Q: What does ML-r2SCAN give for Ta<sub>4</sub>Cu<sub>3</sub>AgO<sub>12</sub> (Im-3, no. 204)?
A: The conduction-band effective mass is 0.59 m_0.

Task: estimate the ML-r²SCAN+rVV10 result for CsI (Pm-3m).
Answer: conduction-band effective mass 0.40 m_0

Q: What does ML-r²SCAN+rVV10 give for Cd<sub>2</sub>Y<sub>2</sub>BaK<sub>2</sub>S<sub>7</sub> (P1, no. 1)?
A: The conduction-band effective mass is 0.55 m_0.

Q: What does ML-r2SCAN give for Y2TeO6 (P21/c)?
A: The conduction-band effective mass is 0.82 m_0.